Estimates for ideal, clean interfaces

| Compound | Theory | Remark | Result |
|---|---|---|---|
| Mg (0001) on a LiTaO₃ (112̄0) (lithium niobate structure) substrate | surrogate r2SCAN+rVV10 | this method failed a lab check: a work of adhesion's change between two substrates | work of interfacial separation per unit area 1.14 J m⁻² |
| hexagonal Pd₂Si (101̄0)/cubic BeSe (111)A | surrogate r2SCAN+rVV10 | this method failed a lab check: work of separation | interface separation energy 1.21 J m⁻² |
| fcc Ni (100)/monoclinic Sr₂Ru₃O₁₀ (101̄) | surrogate r2SCAN+rVV10 | - | interface separation energy 3.12 J m⁻² |
| α-Ge₃N₄ (101̄0)/orthorhombic SrSnO₃ (001) | surrogate r2SCAN+rVV10 | - | interface separation energy 1.98 J m⁻² |
| fcc Pt (111)/cubic NaCl (110) | surrogate r2SCAN+rVV10 | this method failed a lab check: work of separation | interface separation energy 0.71 J m⁻² |
| orthorhombic Hf₃AlN (010)/cubic FeRh (100) | surrogate r2SCAN+rVV10 | - | interface separation energy 4.18 J m⁻² |
| fluorite-type PtIn₂ (111)/tetragonal Hf₃Ge₂ (111) | surrogate r2SCAN+rVV10 | - | interface separation energy 2.51 J m⁻² |
| orthorhombic Sr₂Ge (010)/hexagonal SrAs (101̄0) | surrogate r2SCAN+rVV10 | - | interface separation energy 1.1 J m⁻² |